ML estimates for real and hypothetical materials (not simulated directly):

- SrSn2O5 (P212121), (101) surface: ML-r2SCAN meta-GGA tensile surface stress averaged over directions 0.10 N/m
- CaSnO2(111) surface (P2_1/c): ML-r2SCAN meta-GGA tensile surface stress averaged over directions 0.44 N/m
- La2Se2S (Immm), (011) surface: ML-r²SCAN+rVV10 tensile surface stress averaged over directions 0.27 N/m
- Ga2PtC (P63/mmc), (10-10) surface: ML-r2SCAN meta-GGA tensile surface stress averaged over directions 1.37 N/m
- TmNiSi (P63/mmc), (10-10) surface: ML-r2SCAN meta-GGA tensile surface stress averaged over directions 0.68 N/m
- LaTiGe(101) surface (P4/nmm): ML-r2SCAN meta-GGA tensile surface stress averaged over directions 1.00 N/m
- MgPdMoO6(100) surface (P4_2nm): ML-r2SCAN meta-GGA tensile surface stress averaged over directions 0.58 N/m
- wurtzite TlAs(10-13) surface: ML-r2SCAN meta-GGA tensile surface stress averaged over directions 0.35 N/m
- Ni2SiO4(100) surface (Pnma): ML-r2SCAN meta-GGA tensile surface stress averaged over directions -1.47 N/m
- YTe2 (R32), (02-21) surface: ML-r2SCAN meta-GGA tensile surface stress averaged over directions 0.73 N/m
- Tb2Ir3Sn5 (Cmc21), (010) surface: ML-r2SCAN meta-GGA tensile surface stress averaged over directions 1.39 N/m
- V5AgSb3 (P63/mcm), (10-12) surface: ML-r2SCAN meta-GGA tensile surface stress averaged over directions 1.21 N/m